# Output of a DFT surrogate for real and hypothetical materials (not calculations)

BeGeN2 [Pna21], Mn incorporated on the Ge sublattice, in the growth environment that most promotes this defect / ML-r2SCAN with HSE06 band edges (remark: further charges may be stable) / defect formation energy at mid-gap 1.65 eV